K7P3 (space group P21/m, monoclinic) was studied in ML-r2SCAN+rVV10, where its bare plasma frequency ω_pl equals 0.54 eV.
LuRuSi3 (space group I4mm, tetragonal) was studied in ML-r2SCAN meta-GGA, where its bare plasma frequency ω_pl equals 4.41 eV.
Pd12Pt3In (space group P-1, triclinic) was studied in ML-r2SCAN meta-GGA, where its bare plasma frequency ω_pl equals 4.16 eV.
MnNbFe2Ni12 (space group Pmmm, orthorhombic) was studied in ML-r2SCAN meta-GGA, where its bare plasma frequency ω_pl equals 3.11 eV.
Y4AlC5 (space group I4) was studied in ML-r2SCAN meta-GGA, where its bare plasma frequency ω_pl equals 2.57 eV.
ScRu3Al2 (space group P-3m1, trigonal) was studied in ML-r2SCAN meta-GGA, where its bare plasma frequency ω_pl equals 5.08 eV.
Within ML-r2SCAN meta-GGA, Ca8Ti3Ni6GePd18C4 (space group Fmm2, orthorhombic) is found to have a bare plasma frequency ω_pl of 2.10 eV.
Within ML-r2SCAN meta-GGA, CeOs2P2 (space group P4/nmm, tetragonal) is found to have a bare plasma frequency ω_pl of 2.64 eV.
HfCrZn11 (space group C2/m, monoclinic) was studied in ML-r2SCAN meta-GGA, where its bare plasma frequency ω_pl equals 3.20 eV.
Ho2C2F (space group C2/c) was studied in ML-r2SCAN meta-GGA, where its bare plasma frequency ω_pl equals 2.77 eV.
Within ML-r2SCAN meta-GGA, MnAl3N4 (space group P321, trigonal) is found to have a bare plasma frequency ω_pl of 1.30 eV.
Within ML-r2SCAN meta-GGA, Sr5Cu (space group P4/mmm, tetragonal) is found to have a bare plasma frequency ω_pl of 2.88 eV.
Within ML-r2SCAN meta-GGA, ordered Ti0.5Zr0.5Si (space group P2/m, monoclinic) is found to have a bare plasma frequency ω_pl of 2.70 eV.
Within ML-r2SCAN meta-GGA, CaZrAl (space group C2/m, monoclinic) is found to have a bare plasma frequency ω_pl of 2.62 eV.
Mg4Pt15Al (space group P4/mmm) was studied in ML-r2SCAN meta-GGA, where its bare plasma frequency ω_pl equals 5.11 eV.
Within ML-r2SCAN meta-GGA, VCo8Al7 (space group Pm-3m, cubic) is found to have a bare plasma frequency ω_pl of 2.98 eV.